RbAs₂ (No. 12), (201̄) surface plane, from the bulk band edges
functional: ML-DFT-HSE06
ionisation energy: 3.26 eV

Pb₂Ca₆NF (No. 225), (111) surface plane, from the bulk band edges
functional: ML-DFT-HSE06
ionisation energy: 3.37 eV